# Estimates from a network trained on simulations for real and hypothetical materials

We ran ML-DFT (r2SCAN) on Al7GaPd9Pt13 [Pnnn] and found that its ωp is 3.47 eV. We ran ML-r2SCAN+rVV10 on BaF2(110) on top of PbZrO3(100) (remark: this method failed a lab check) and found that its work of separation is 0.58 J/m^2. We ran ML-DFT (r2SCAN) on AuCuZn4Sc4 [#1] and found that its shear modulus μ is 40.9 GPa. When Pd6Ca2As2P3 [#139] is calculated with ML-DFT (LDA), the E_f is -0.79 eV per atom. When AgMg(110) on ReO3(110) (rhenium trioxide type) is calculated with ML-r2SCAN+rVV10 (remark: this method failed a lab check), the work of separation is 1.84 J/m^2. When Ni3Se2(10-11) on top of Mo2N(001), coincidence cell 2 is calculated with ML-r2SCAN+rVV10 (remark: this method failed a lab check), the work of separation is 2.11 J/m^2. When a K0.5Na0.5TaO3/AgTa0.25Nb0.75O3 heterostructure grown on SrTi0.75Ge0.25O3(001) is calculated with an ML model of a dielectric-dependent hybrid with spin–orbit coupling (remark: this method failed a lab check), the conduction band discontinuity ΔEc (positive if higher in AgTa0.25Nb0.75O3) is -0.66 eV. When AgPd4Mn [#12] is calculated with ML-DFT (r2SCAN), the ωp is 4.55 eV. We ran ML-r2SCAN+rVV10 with HSE06 band edges on Immm CsO(010) on Pm-3m CsAu(110) and found that its valence band discontinuity ΔEv (positive if higher in CsO) is -0.18 eV. When interstitial H in CaSnTeO6 [P312] is calculated with an ML model of the study of a defect (r2SCAN, against HSE06's band edges, with one trapped carrier's self-interaction removed) (remark: further charges may be stable), the energy of formation of the defect with the Fermi energy at the gap centre, in the growth limit that favours it is 0.03 eV. When amorphous Ge0.7Hf0.3O2 on GaN is calculated with ML-r2SCAN with hybrid band edges (remark: a learned potential made the glass; this method failed a lab check), the conduction band discontinuity ΔEc (positive if higher in Ge0.7Hf0.3O2) is 1.36 eV. We ran ML-r2SCAN+rVV10 on BiNa3S3 [#161] and found that its shear modulus μ is 15.2 GPa. When a TaN(10-10) (P-6m2)/HfSe2(0001) stack is calculated with ML-r2SCAN+rVV10 with HSE06 band edges (remark: this method failed a lab check), the n-SBH is 0.71 eV. We ran ML-hybrid DFT (HSE06) on AmRbSe2 [#166] and found that its estimated energy band gap is 0.92 eV. When a Pt(111)/Zn2SnO4(001) [spinel (100)] stack is calculated with ML-r2SCAN+rVV10 with HSE06 band edges (remark: this method failed a lab check), the n-SBH is 0.79 eV. When amorphous Si54C5H41 (mass density 1.803 g cm⁻³) is calculated with ML-r2SCAN+rVV10 (remark: a learned potential made the glass), the ΔEf is 0.15 eV per atom. When a Zn(0001)/ferroelectric orthorhombic HfO2(100) stack is calculated with ML-r2SCAN+rVV10 with HSE06 band edges (remark: this method failed a lab check), the n-SBH is 1.29 eV. We ran ML-r2SCAN+rVV10 on amorphous W34Si27Hf24Ca15 oxide (remark: a learned potential made the glass) and found that its Young's modulus is 56 GPa. When Ir2MoO2Se4 [P-6m2] is calculated with ML-r2SCAN and r2SCAN+rVV10, the εs is 13.1. When V2Ca2O7 [#43] is calculated with ML-r2SCAN+U, the E_f is -2.90 eV per atom. When Au2Ho5La [#55] is calculated with ML-DFT (r2SCAN), the E_f is -0.47 eV per atom. When CuIn2Al3 [#167] is calculated with ML-DFT (r2SCAN), the αV/3 at 300 K is 18.4 10⁻⁶/K. When SnV8 [#139] is calculated with ML-DFT (PBEsol), the bulk elastic modulus is 189 GPa. We ran ML-r2SCAN+rVV10 on amorphous 73.1La2O3-12Al2O3-14.8SiO2 (mol%) (remark: a learned potential made the glass) and found that its Young's modulus is 82 GPa.